Estimates, from a fitted model

# ML-estimated phonon thermal conductivity [W/m·K]; ML-estimated linear coefficient of thermal expansion [ppm/°C]; ML-estimated bulk modulus K [GPa]; ML-estimated Debye temperature [kelvin]
Cu₀.₉₅CrZn₀.₀₅Se₂ (copper chromium zinc selenide), 1.1 10.9 67 211
Os-Rh compound OsRh₃, 21 7.3 295 464
Mn-Al-In compound Mn₅Al₂In₆ (Pbam), 2.6 17.4 71 286
YbMg₂P₂ (ytterbium magnesium phosphide), 4.7 12.2 63 380
Ba₂BeP₂ (barium beryllium phosphide), 1.7 13.6 43.0 255
Eu₀.₉₆Fe₃.₈Ru₀.₂Sb₁₁.₉₄ (europium iron ruthenium antimonide), 1.5 13.4 88 279
CaNd₂Mg₂Sb₄ (calcium neodymium magnesium antimonide), 1.5 13.9 46.6 235
Pd-Al compound PdAl₃, 3.5 14.6 117 435
Sr₆CaZrPt₉O₂₇, 7.9 9.3 137 340
Al-Co-Bi compound AlCoBi, 5.2 12.0 94 273
Cr₁.₉₄Eu₀.₀₆SbAs, 5.3 11.4 90 334
ScGeBi3O7, 1.0 8.2 89 304
CaMg2P2, 5.9 12.9 58 470
Ba₀.₀₅Cu₁.₀₃Mn₀.₉₃P₀.₉₉ (barium copper manganese phosphide), 3.4 15.5 90 365
GeSbTe3, 0.75 15.1 35.5 174
Sr₂Na₂SiS₅, 1.1 19.7 39.1 292
Zr₀.₂₈Ti₀.₇₇₈Al₀.₉₃₂₆Ge₀.₀₀₉₄ (zirconium titanium aluminum germanide), 12 10.6 107 483
Au3K1.4Rb1.6Sb2, 0.53 35.7 21.3 133
Ca0.98Fe3.99Pt0.01Sb12.08 (Im-3), 1.6 13.9 90 294
BaSb₂Te (Im3̄), 0.9 15.5 31.9 172
Re₉SbAs₂₂, 5.5 8.1 159 383
Mg₀.₉₉Ir₀.₀₁As₂ (magnesium iridium arsenide) (Pa3̄), 4.1 6.8 44.1 275
Sm-Pd-Pb compound SmPdPb, 2.4 14.7 86 202
Li₃Se₄P, 1.5 20.4 27.4 209
GeS₀.₃O₀.₇, 3.5 13.3 36.5 300
CuTe₂As, 1.7 15.8 44.7 204
MnCr₃GeSbTe₉, 1.1 12.6 36.4 187
Nd₄Mn₂As₅ (neodymium manganese arsenide), 3.3 12.7 73 266
Ba₀.₉₂Fe₄P₀.₂Sb₁₁.₈₄, 1.9 13.4 91 296
Yb-Zn-Bi compound YbZn₂Bi₂, 2.2 15.4 46.0 164
SRhSi, 20 8.1 153 508
Cu₀.₄₂Ag₀.₅₈InTe₂ (copper silver indium telluride) (I4̄2d), 1.9 7.9 37.5 172